Surrogate-model predictions

| crystal | case | method | remark | charge transition level (+4/+2) below the conduction band minimum [eV] |
|---|---|---|---|---|
| m-ZrO2 | Ge_Zr-Te_O pair | ML-predicted HSE06 | shallow levels aren't counted | 3.95 |